Provenance: each value below was estimated by a machine-learned model emulating the named method, and none was calculated or measured. Some random noise has been added.

We consider bixbyite In2O3 with one Mg atom in place of a host In atom sitting right next to a single vanadium interstitial, for which the ML-HSE06 pairing energy (isolated neutral defects minus neutral pair, positive if bound) is about 3.7 eV.
If you need the pair binding energy (energy of the isolated neutral defects minus that of the neutral pair) for the Sc_i defect and Au on the Zn sublattice side by side in zinc-blende ZnTe, ML-HSE06 gives about 2.9 eV.
Within the ML-HSE06 approximation, the defect-defect binding energy for an added S atom on top of the layer next to an added vanadium atom on top of the layer in monolayer WSe2 (remark: all defects neutral) takes the value 2.9 eV.
Applied to the nearest-neighbour configuration of N substituting for Se and an interstitial Au atom in bulk 2H-WSe2, ML-HSE06 gives the binding energy (cost of moving the two defects far apart, all species neutral) as 1.7 eV.
Result for substitutional Mo on the C site next to an extra Cu atom between lattice sites in diamond, ML-HSE06 level, binding energy (energy released when two neutral defects form a neutral pair): 4.37 eV.
We consider a pair of adjacent defects in HfZrO4 comprising the Sb_Hf substitutional defect and one C atom in an interstitial position (remark: all defects neutral), for which the ML-HSE06 defect-pair binding energy is 3.3 eV.
For the Y-on-B substitution and Ta at a site normally held by B side by side in bulk hexagonal BN, the ML-HSE06 neutral-pair binding energy (positive when the pair is more stable than its separate neutral parts) is about 1.36 eV.
In the ML-HSE06 description of interstitial Al next to one F atom in an interstitial position in zinc-blende ZnS, the neutral-state binding energy is about 4.51 eV.
For interstitial Pt immediately neighbouring Cr substituting for Hf in Hf0.5Zr0.5O2 in hafnia's polar orthorhombic form, with Hf and Zr in alternate (001) planes, the ML-HSE06 neutral-pair binding energy is 5.3 eV.
Note on a defect pair in litharge-type SnO with a single W interstitial next to an extra Mo atom between lattice sites: pair dissociation energy (energy needed to split the neutral pair into isolated neutral defects) with ML-HSE06 is 0.46 eV.
Result for substitutional Cu on the Zn site next to a single Te atom replacing O in ZnO, ML-HSE06 level, binding energy (separated minus paired, all defects neutral): about 1.00 eV.
Note on the 1NN complex of interstitial Cr with an interstitial W atom in In2O3: binding energy (energy released when two neutral defects form a neutral pair) with ML-HSE06 is 1.9 eV.
If ML-HSE06 is used for the first-neighbour pair formed by one Cl atom in place of a host N atom and one Bi atom in place of a host Al atom in wurtzite AlN, the resulting pairing energy (isolated neutral defects minus neutral pair, positive if bound) is 1.3 eV.
ML-HSE06 binding energy (separated minus paired, all defects neutral) for a complex of the Co_i defect and S occupying one O site at nearest-neighbour separation in HfO2 (P21/c): -0.1 eV.
